compound; space group; case; functional; ΔE_f [eV]
Sr6UO8; Fm-3m, No. 225; neutral U-site vacancy, μ_U at the U-rich limit; ML-DFT-r2SCAN; 6.08
TaZr3Se4; R-3m; neutral Se vacancy, Se-rich; ML-DFT-r2SCAN; 3.30